Estimates, from a fitted model

Columns: ML-estimated fusion temperature [kelvin]; ML-estimated bulk modulus [gigapascals]; ML-estimated formation enthalpy [eV atom⁻¹]; ML-estimated volume per atom [Å³]
Li2Si(AsO3)2 = 940 48 -2.15 12.4
LuZn4 = 1165 80 -0.34 17.3
Ga5Rh3 = 1379 150 -0.61 14.7
KZn2 = 610 23 -0.03 26
Sc3Cu = 1173 65 -0.17 21
PdAu2 = 1431 170 -0.09 16.1
Al2NiS4 = 1466 52 -1.13 18.4
SbI0.44Cl0.56 = 574 20 -0.39 33
O2CoSb = 1401 100 -1.27 13.3
AgCl0.39I0.61 = 665 30 -0.42 29
LiEuGeS4 = 1148 40 -1.32 22
Mo3IrHO2F7 = 972 69 -2.07 12.8
Cs2GeH6 = 587 10 -0.19 19.1
CeInSe3 = 1384 57 -1.45 26
Hf2FeI3N2Cl2 = 1033 31 -1.26 26
Er5P3 = 2255 90 -1.40 23